Estimated by a model fitted to DFT

compound & symmetry & system & theory & result \\
\hline
HfZrO4 & Pc, No. 7 & interstitial K next to interstitial Cr, atomically ordered alloy & estimated HSE06 hybrid DFT & binding energy Eb (energy released on pairing) for neutral defects 0.96 eV \\
4H-SiC & - & substitutional In on the C site next to substitutional Be on the Si site & ML-HSE06 hybrid DFT & binding energy Eb (energy released on pairing) for neutral defects 3.75 eV \\
rutile (TiO2) & - & interstitial Cr next to substitutional Se on the O site & ML-estimated HSE06 hybrid DFT & binding energy Eb (energy released on pairing) for Se_O× + Cr_i••• → (Se_O-Cr_i)••• 0.19 eV \\
tetragonal rutile SnO2 & - & substitutional Zn on the Sn site next to substitutional Ge on the Sn site & ML-predicted HSE06 hybrid DFT & binding energy Eb (energy released on pairing) for Ge_Sn× + Zn_Sn′ → (Ge_Sn-Zn_Sn)′ 0.4 eV \\
HfO2 & Pca21 & Cu on Hf's site next to W on Hf's site & ML-predicted HSE06 hybrid DFT & binding energy Eb (energy released on pairing) for neutral defects 4.77 eV \\
GaP & F-43m & Be migration by the interstitial mechanism, zinc-blende, charge 0 & ML-estimated r2SCAN meta-GGA & migration barrier 0.83 eV \\
θ-Al2O3 & C2/m, No. 12 & migration of the Ru interstitial, q=+2 & estimated HSE06 hybrid DFT & migration barrier 1.17 eV \\
alpha-quartz SiO2 & P3221, No. 154 & substitutional Zr on the Si site next to substitutional Lu on the Si site & ML-predicted HSE06 hybrid DFT & binding energy Eb (energy released on pairing) for Lu_Si• + Zr_Si× → (Lu_Si-Zr_Si)• 0.71 eV \\